None of the values below was calculated or measured; each is a machine-learned estimate of what the named method would yield. Some random noise has been added.

The ML-DFT-HSE06 data give the vacancy-dopant cluster binding energy (amount by which the neutral cluster lies below all its isolated neutral parts) for a cluster of one Si and one Mg substituted next to a vacancy in diamond-cubic Ge (Fd-3m) as 2.3 eV.
In the case of a layer of Bi(0001) on a substrate of Ta2C(01-12) (anti-CdI2 structure) with 12.5 atoms of B per square nanometre sandwiched between them (remark: this method has passed no lab check, and failed one on pairs that react), the work of separation (relaxed, with the impurity staying on whichever surface gives the lower energy) from ML-r²SCAN+rVV10 is 1.1 J/m2.
If ML-r²SCAN+rVV10 is used for Co(0001) on MgWO4(010) (wolframite structure) with S at a dose of 5.8e14 cm^-2 trapped beneath the film (remark: this method failed a lab check: a work of adhesion's change between two substrates), the resulting work of separation is 0.2 J/m2.
The predicted interfacial segregation energy (energy at the preferred interface site, taking the semiconductor interior as zero) for a single Nb interstitial placed at the TiAl-on-Si(001) interface (remark: an idealized interface), using ML-DFT-r2SCAN, is -2.96 eV.
Estimated segregation energy per atom (most stable interface position minus a position inside the semiconductor) for a single Li interstitial where CoSi2 (fluorite type) meets Ge(110) (remark: an idealized interface) (ML-DFT-r2SCAN): -0.90 eV.
ML-DFT-HSE06 | Ba on Si's site next to W on Si's site in diamond cubic Si (Fd-3m) | pairing energy for neutral defects (> 0 is attractive) | 2.85 eV
For the film-substrate work of separation (including relaxation, with the impurity remaining on the surface where it is more stable) of the interface between Ni(001) and PtCoO2(01-12) (delafossite structure) containing 13.8 atoms/nm² of S (remark: not checked against measurements), ML-DFT-r2SCAN yields about 0.7 J/m2.
